A fitted model's guesses for real and hypothetical materials.

## Ni65B21Cr14 amorphous alloy
ML-r²SCAN results
remark: a learned potential made the glass
formation energy per atom: -0.03 eV per atom

## amorphous Ge58Sb10Te22Se10
ML-r2SCAN+rVV10 results
remark: a learned potential made the glass
formation energy per atom: 0.08 eV per atom

## a-Nb64Ag19S17
ML-r2SCAN+rVV10 results
remark: a learned potential made the glass
formation energy per atom: -0.15 eV per atom

## a-TiO2-ZrO2-WO3 (18 mol% ZrO2 and 7 mol% WO3, balance TiO2)
ML-r2SCAN+rVV10 results
remark: a learned potential made the glass
formation energy per atom: -3.28 eV per atom

## amorphous Bi2O3/GeO2-doped TiO2 (13 mol% Bi2O3 and 10.2 mol% GeO2)
ML-r2SCAN+rVV10 results
remark: a learned potential made the glass
formation energy per atom: -2.77 eV per atom

## a-Zr0.93Ti0.07O2
ML-r2SCAN+rVV10 results
remark: a learned potential made the glass
formation energy per atom: -3.65 eV per atom

## amorphous Sn73Ge17Bi10 oxide
ML-r2SCAN+rVV10 results
remark: a learned potential made the glass
formation energy per atom: -1.70 eV per atom

## a-Sb57Te31Ge12
ML-r2SCAN+rVV10 results
remark: a learned potential made the glass
formation energy per atom: 0.08 eV per atom

## a-Zr51P49 (density 3.122 g/cm³)
ML-r2SCAN+rVV10 results
remark: a learned potential made the glass
formation energy per atom: -0.85 eV per atom

## Zr46W34Mo11B9 amorphous alloy
ML-r²SCAN results
remark: a learned potential made the glass
formation energy per atom: 0.16 eV per atom

## amorphous Al66Fe28C6 at 2.334 g/cm³
ML-r2SCAN+rVV10 results
remark: a learned potential made the glass
formation energy per atom: 0.18 eV per atom

## amorphous Fe40Ti22B31Al7
ML-r²SCAN results
remark: a learned potential made the glass
formation energy per atom: -0.19 eV per atom

## amorphous W58Si28Ge14 oxide
ML-r2SCAN+rVV10 results
remark: a learned potential made the glass
formation energy per atom: -2.31 eV per atom

## a-Al2O3-ZnO-SnO2-TiO2 (22 mol% Al2O3, 22 mol% SnO2 and 18.3 mol% TiO2, balance ZnO)
ML-r2SCAN+rVV10 results
remark: a learned potential made the glass
formation energy per atom: -2.50 eV per atom

## amorphous W16Sn15Si2S67
ML-r2SCAN+rVV10 results
remark: a learned potential made the glass
formation energy per atom: -0.39 eV per atom

## amorphous Mo78Si14La8 oxide
ML-r2SCAN+rVV10 results
remark: a learned potential made the glass
formation energy per atom: -2.46 eV per atom

## a-Sb33Se25Zr24S18
ML-r2SCAN+rVV10 results
remark: a learned potential made the glass
formation energy per atom: -0.71 eV per atom

## a-Sb48In28Se24
ML-r2SCAN+rVV10 results
remark: a learned potential made the glass
formation energy per atom: -0.15 eV per atom

## a-W56B32Si12
ML-r²SCAN results
remark: a learned potential made the glass
formation energy per atom: 0.07 eV per atom

## amorphous Zr73Na27 oxide
ML-r2SCAN+rVV10 results
remark: a learned potential made the glass
formation energy per atom: -3.41 eV per atom

## a-Si0.38N0.35H0.27 (density 2.262 g/cm³)
ML-r2SCAN+rVV10 results
remark: a learned potential made the glass
formation energy per atom: -0.63 eV per atom

## amorphous Zr45Si21La20P14 oxide
ML-r2SCAN+rVV10 results
remark: a learned potential made the glass
formation energy per atom: -3.39 eV per atom

## Hf52B28Fe14Si6 amorphous alloy
ML-r²SCAN results
remark: a learned potential made the glass
formation energy per atom: -0.28 eV per atom

## Zr85B15 amorphous alloy
ML-r²SCAN results
remark: a learned potential made the glass
formation energy per atom: -0.02 eV per atom

## amorphous Ga17In6Se77
ML-r2SCAN+rVV10 results
remark: a learned potential made the glass
formation energy per atom: -0.28 eV per atom

## amorphous Ge65Zr27Si8 oxide
ML-r2SCAN+rVV10 results
remark: a learned potential made the glass
formation energy per atom: -2.31 eV per atom

## amorphous Zr63Zn19In18 oxide
ML-r2SCAN+rVV10 results
remark: a learned potential made the glass
formation energy per atom: -3.06 eV per atom

## a-Al0.92La0.08O1.5
ML-r2SCAN+rVV10 results
remark: a learned potential made the glass
formation energy per atom: -3.28 eV per atom

## a-Te32Ge28Si25Sb15
ML-r2SCAN+rVV10 results
remark: a learned potential made the glass
formation energy per atom: 0.11 eV per atom

## a-Te49Ge45As6
ML-r2SCAN+rVV10 results
remark: a learned potential made the glass
formation energy per atom: 0.07 eV per atom

## a-Hf0.86Si0.14O0.84N0.77
ML-r2SCAN+rVV10 results
remark: a learned potential made the glass
formation energy per atom: -2.63 eV per atom

## a-Al0.4Zr0.33B0.27O0.54N0.75
ML-r2SCAN+rVV10 results
remark: a learned potential made the glass
formation energy per atom: -2.07 eV per atom